Machine-learning estimates, not calculations

tetragonal Ba3In2O6 (001) on an orthorhombic As2O5 (100) substrate was studied in ML-r2SCAN+rVV10, where its work of separation equals 1.42 J/m².
Within ML-r2SCAN+rVV10, cubic LuIr2 (100) on a trigonal Se (10-10) substrate (remark: this method failed a lab check: work of separation) is found to have a work of separation of 3.39 J/m².
Within ML-r2SCAN+rVV10, Fm-3m Ir(100) on Pm-3n Nb3Au(100) is found to have a work of separation of 6.07 J/m².
rhombohedral NiS (10-11) on a tetragonal BaNb7O9 (001) substrate was studied in ML-r2SCAN+rVV10, where its work of separation equals 1.19 J/m².
Within ML-r2SCAN+rVV10, orthorhombic PtGe2 (110) on an orthorhombic BaH2 (100) substrate (remark: this method failed a lab check: work of separation) is found to have a work of separation of 1.02 J/m².
I4/mcm Nb5Si3(101) on P-6m2 ZrTe(10-11) was studied in ML-r2SCAN+rVV10, where its work of separation equals 3.4 J/m².
Within ML-r2SCAN+rVV10, Pnma SrZrO3(001) on I-42d CuGaS2(101) is found to have a work of separation of 1.04 J/m².
cubic Ta (110) on a cubic PdSb2 (111) substrate was studied in ML-r2SCAN+rVV10, where its work of separation equals 3.15 J/m².
Pm-3m Ni3Ge(110) on P3121 GaAsO4(01-12) was studied in ML-r2SCAN+rVV10 (remark: this method failed a lab check: work of separation), where its work of separation equals 1.55 J/m².
GaSe (0001) (P63/mmc) on a trigonal PbSb2O6 (10-11) substrate was studied in ML-r2SCAN+rVV10, where its work of separation equals 0.26 J/m².
tetragonal In (110) on a cubic Cu15Si4 (100) substrate was studied in ML-r2SCAN+rVV10, where its work of separation equals 1.94 J/m².
Within ML-r2SCAN+rVV10, cubic Li2O (111) on a rhombohedral RbHoSe2 (0001) substrate is found to have a work of separation of 0.19 J/m².
W (110) (Im-3m) on a cubic HoMg (100) substrate was studied in ML-r2SCAN+rVV10, where its work of separation equals 3.22 J/m².
Within ML-r2SCAN+rVV10, Pnma BaI2(001) on R-3c NaNO3(0001) is found to have a work of separation of 0.46 J/m².
rhombohedral Y2C (0001) on a monoclinic HfS3 (001) substrate was studied in ML-r2SCAN+rVV10 (remark: this method failed a lab check: work of separation), where its work of separation equals 2.75 J/m².
cubic ScAl3 (111) on a hexagonal WC (10-11) substrate was studied in ML-r2SCAN+rVV10, where its work of separation equals 3.65 J/m².